Estimates for ideal, clean interfaces

Crystal & Theory & Remark & Work of separation [J/m²] \\
\hline
B$_{13}$C$_{2}$(01-12)/WC(11-20) stack & ML-r²SCAN+rVV10 & - & 5.3 \\
YSi(010)/SrCuAs(11-20) stack & ML-r²SCAN+rVV10 & this method failed a lab check: work of separation & 1.44 \\
Pnma IrGe(001) on Cm InGa3N4(010) [wurtzite (11-20)] & ML-r²SCAN+rVV10 & this method failed a lab check: work of separation & 2.42 \\
NiAl(110) bonded to MgTiO$_{3}$(10−14) & ML-r²SCAN+rVV10 & this method failed a lab check: a work of adhesion's change between two substrates & 1.19 \\